Estimated by a model fitted to DFT

Q: What does ML-r²SCAN+rVV10 give for a Ce (111) coating on B-terminated Mo2B (001) (remark: this method has passed no lab check, and failed one on pairs that react)?
A: The work of separation is 3.45 J/m².

Q: What does ML-r²SCAN+rVV10 give for Fm-3m CdF2(111) on R-3m YOF(01-12)?
A: The work of separation is 1.63 J/m².

Q: What does ML-r²SCAN+rVV10 give for the C2/m NbAs2 (20-1)/P4/mmm FePt (101) interface?
A: The work of separation is 2.65 J/m².

Task: estimate the ML-r²SCAN+rVV10 result for Fm-3m TiC(100) on I4/mmm ZrAl3(001).
Answer: work of separation 2.22 J/m²

Q: What does ML-r²SCAN+rVV10 give for the I41md TaP (101)/P41212 Ti5Si4 (100) interface?
A: The work of separation is 3.82 J/m².

Q: What does ML-r²SCAN+rVV10 give for the P4/nmm HfSiS (001)/Fm-3m Ag (110) interface?
A: The work of separation is 0.88 J/m².

Q: What does ML-r²SCAN+rVV10 give for the P6/mmm YCu5 (0001)/Pm-3m BaMoO3 (111) interface?
A: The work of separation is 2.45 J/m².

Task: estimate the ML-r²SCAN+rVV10 result for the P4/mmm TiAl (110)/C2/m BiSe2 (100) interface (remark: this method failed a lab check: work of separation).
Answer: work of separation 2.29 J/m²

Task: estimate the ML-r²SCAN+rVV10 result for Pm-3m LuPd(110) on R-3m Bi(01-12).
Answer: work of separation 1.68 J/m²

Task: estimate the ML-r²SCAN+rVV10 result for the I41md TaP (001)/Im-3m W (110) interface.
Answer: work of separation 5.76 J/m²

Q: What does ML-r²SCAN+rVV10 give for the I-42d SiO2 (101)/R-3m Ba3P2O8 (0001) interface?
A: The work of separation is 0.55 J/m².

Q: What does ML-r²SCAN+rVV10 give for the Cmcm ScGe (111)/Ibam Na3AgO2 (001) interface (remark: this method failed a lab check: work of separation)?
A: The work of separation is 0.72 J/m².

Q: What does ML-r²SCAN+rVV10 give for the I41/amd Sn (100)/R-3m SrNiF6 (11-20) interface (remark: this method failed a lab check: work of separation)?
A: The work of separation is 1.5 J/m².

Task: estimate the ML-r²SCAN+rVV10 result for the P4/nmm ZrSiSe (001)/Pnma PdSi (011) interface.
Answer: work of separation 0.69 J/m²

Q: What does ML-r²SCAN+rVV10 give for P63/mmc ZrNi3(0001) on P3112 V6C5(0001)?
A: The work of separation is 4.8 J/m².

Q: What does ML-r²SCAN+rVV10 give for the Fm-3m MgSe (100)/Pnma LaScO3 (100) interface?
A: The work of separation is 1.2 J/m².

Q: What does ML-r²SCAN+rVV10 give for the Pm-3m NbRh3 (110)/P63/mmc MoS2 (0001) interface (remark: this method failed a lab check: work of separation)?
A: The work of separation is 1.82 J/m².

Q: What does ML-r²SCAN+rVV10 give for the Fm-3m KBr (100)/I-42d CuGaSe2 (110) interface?
A: The work of separation is 0.21 J/m².

Q: What does ML-r²SCAN+rVV10 give for the I4/mmm In (110)/Fm-3m NiSi2 (111) interface?
A: The work of separation is 1.41 J/m².

Task: estimate the ML-r²SCAN+rVV10 result for Pbcn Mo2C(010) on P6/mmm MgB2(0001).
Answer: work of separation 5.29 J/m²

Task: estimate the ML-r²SCAN+rVV10 result for Ccce AuSn4(010) on I41md TaP(001).
Answer: work of separation 2.98 J/m²

Q: What does ML-r²SCAN+rVV10 give for P42/mmc PtS(101) on I41/a ZrGeO4(001)?
A: The work of separation is 0.56 J/m².

Task: estimate the ML-r²SCAN+rVV10 result for Cmmm Nb5B6(010) on Pm-3m MgPd(100).
Answer: work of separation 4.85 J/m²

Q: What does ML-r²SCAN+rVV10 give for the P63/mmc V2GaC (0001)/Pnma Ca2Ge (001) interface (remark: this method failed a lab check: work of separation)?
A: The work of separation is 2.2 J/m².